Surrogate-model predictions

SnO2 in P42/mnm, interstitial Ti in the +2 charge state, rutile / ML-predicted HSE06 / diffusion barrier 1.24 eV
LiTaO3, As_O-V_O pair [+1], rhombohedral / surrogate HSE06 / hopping barrier for long-range diffusion 2.47 eV